## LaPdCu4 (Cmcm)
ML-r2SCAN meta-GGA results
visible light transmittance of a 10 nm film: 29.5 %